Mn2FeAl3 [P4/mmm] by ML-r²SCAN -> bare plasma frequency ωpl 3.5 eV
Y3NiSn3Ge2 [P-62m] by ML-r²SCAN -> bare plasma frequency ωpl 3.8 eV
Sr₂PtBi₆ intermetallic [P4̄2c] by ML-r2SCAN+rVV10 -> bare plasma frequency ωpl 3.8 eV
B₈In₂Ni₂₁Pd₃Zn₁₄ [P4̄2m] by ML-r²SCAN -> bare plasma frequency ωpl 3.6 eV
Zr₃Al₁₂Sn intermetallic [P4/mmm] by ML-r²SCAN -> bare plasma frequency ωpl 5.0 eV
Ca₆Mn₁₃Ni₈Sn₁₈ intermetallic [P3̄m1] by ML-r²SCAN -> bare plasma frequency ωpl 2.5 eV
copper lead silicide (Cu₆PbSi₂) [P6̄2m] by ML-r²SCAN -> bare plasma frequency ωpl 5.4 eV
scandium nickel rhodium sulfide (Sc₄Ni₃Rh₂S₃) [Pnma] by ML-r²SCAN -> bare plasma frequency ωpl 1.8 eV